# Surrogate-model predictions for materials that may not exist (not first-principles results)

We ran ML-r2SCAN on Fe47Ni29Zr16Al8 metallic glass (remark: a learned potential made the glass) and found that its ΔE_form is -0.09 eV atom⁻¹. We ran ML-r2SCAN+rVV10 on a-Sb19Si10Ge5Se66 (remark: a learned potential made the glass) and found that its ΔE_form is -0.24 eV atom⁻¹. We ran ML-r2SCAN+rVV10 on amorphous Si42Zr32Au26 oxide (remark: a learned potential made the glass) and found that its ΔE_form is -2.81 eV atom⁻¹. When amorphous 61HfO2–39SnO2 (mol%) is calculated with ML-r2SCAN+rVV10 (remark: a learned potential made the glass), the ΔE_form is -2.93 eV atom⁻¹. When amorphous Si86Zr8Sr6 oxynitride with 65% N is calculated with ML-r2SCAN+rVV10 (remark: a learned potential made the glass), the ΔE_form is -1.75 eV atom⁻¹. We ran ML-r2SCAN+rVV10 on a-Si0.43Ta0.35Al0.22O1.742N0.215 (remark: a learned potential made the glass) and found that its ΔE_form is -2.78 eV atom⁻¹. When amorphous 67.5SiO2–32.5Y2O3 (mol%) is calculated with ML-r2SCAN+rVV10 (remark: a learned potential made the glass), the ΔE_form is -3.43 eV atom⁻¹. We ran ML-r2SCAN on Fe80Co20 metallic glass (remark: a learned potential made the glass) and found that its ΔE_form is 0.08 eV atom⁻¹. We ran ML-r2SCAN+rVV10 on amorphous 63.2MgO–29Al2O3–7.7HfO2 (mol%) (remark: a learned potential made the glass) and found that its ΔE_form is -3.14 eV atom⁻¹. When amorphous Sn44In36Ge18Ga2 oxide is calculated with ML-r2SCAN+rVV10 (remark: a learned potential made the glass), the ΔE_form is -1.76 eV atom⁻¹. We ran ML-r2SCAN+rVV10 on a-Al0.33Si0.24Zr0.22B0.21O1.39N0.226 (remark: a learned potential made the glass) and found that its ΔE_form is -2.81 eV atom⁻¹. We ran ML-r2SCAN+rVV10 on amorphous Zr50Si35B15 oxynitride with 41% N (remark: a learned potential made the glass) and found that its ΔE_form is -2.41 eV atom⁻¹. We ran ML-r2SCAN+rVV10 on a-Sr0.28B0.25Al0.25Si0.22O0.705N0.51 (remark: a learned potential made the glass) and found that its ΔE_form is -2.26 eV atom⁻¹. When amorphous 90.3SnO2–7.2ZnO–2.6Y2O3 (mol%) is calculated with ML-r2SCAN+rVV10 (remark: a learned potential made the glass), the ΔE_form is -1.82 eV atom⁻¹. We ran ML-r2SCAN+rVV10 on a-As16Se78S6 (remark: a learned potential made the glass) and found that its ΔE_form is 0.05 eV atom⁻¹. When a-As48W52 is calculated with ML-r2SCAN+rVV10 (remark: a learned potential made the glass), the ΔE_form is 0.17 eV atom⁻¹. When amorphous 38.3In2O3–18Al2O3–21.9ZnO–21.9SnO2 (mol%) is calculated with ML-r2SCAN+rVV10 (remark: a learned potential made the glass), the ΔE_form is -2.08 eV atom⁻¹. We ran ML-r2SCAN+rVV10 on amorphous 48.1In2O3–51.9HfO2 (mol%) (remark: a learned potential made the glass) and found that its ΔE_form is -2.52 eV atom⁻¹. When a-Al12Te4Se84 is calculated with ML-r2SCAN+rVV10 (remark: a learned potential made the glass), the ΔE_form is -0.15 eV atom⁻¹. When amorphous Si85Ta15 is calculated with ML-r2SCAN (remark: a learned potential made the glass), the ΔE_form is 0.23 eV atom⁻¹. When a-Si0.53Ta0.39Ca0.08O0.786N0.886 is calculated with ML-r2SCAN+rVV10 (remark: a learned potential made the glass), the ΔE_form is -1.99 eV atom⁻¹. When a-Ge40As18Te42 is calculated with ML-r2SCAN+rVV10 (remark: a learned potential made the glass), the ΔE_form is 0.08 eV atom⁻¹. When amorphous Mo87Zr13 oxynitride with 46% N is calculated with ML-r2SCAN+rVV10 (remark: a learned potential made the glass), the ΔE_form is -1.66 eV atom⁻¹. When a-Co38Fe20Si19B23 is calculated with ML-r2SCAN (remark: a learned potential made the glass), the ΔE_form is -0.10 eV atom⁻¹. We ran ML-r2SCAN on amorphous Ca80Zr12N8 (remark: a learned potential made the glass) and found that its ΔE_form is -0.07 eV atom⁻¹. When amorphous 93HfO2–7Nb2O5 (mol%) is calculated with ML-r2SCAN+rVV10 (remark: a learned potential made the glass), the ΔE_form is -3.61 eV atom⁻¹. When amorphous 40.8Ga2O3–38GeO2–21.1WO3 (mol%) is calculated with ML-r2SCAN+rVV10 (remark: a learned potential made the glass), the ΔE_form is -1.94 eV atom⁻¹. When amorphous Si47N37C16 at 2.486 g/cm³ is calculated with ML-r2SCAN+rVV10 (remark: a learned potential made the glass), the ΔE_form is -0.51 eV atom⁻¹. We ran ML-r2SCAN+rVV10 on a-C59H41 (1.536 g/cm3) (remark: a learned potential made the glass) and found that its ΔE_form is 0.14 eV atom⁻¹. When amorphous 70.1HfO2–15.6Al2O3–14.3Ta2O5 (mol%) is calculated with ML-r2SCAN+rVV10 (remark: a learned potential made the glass), the ΔE_form is -3.45 eV atom⁻¹. We ran ML-r2SCAN+rVV10 on amorphous B65N28H7 at 2.849 g/cm³ (remark: a learned potential made the glass) and found that its ΔE_form is -0.35 eV atom⁻¹. We ran ML-r2SCAN+rVV10 on amorphous Sn42W28Si19Al11 oxide (remark: a learned potential made the glass) and found that its ΔE_form is -2.21 eV atom⁻¹.